At the ML-r²SCAN level, Ca2InAlO5 [Cmc2_1, #36] shows a high-frequency dielectric constant ε∞ of 3.59.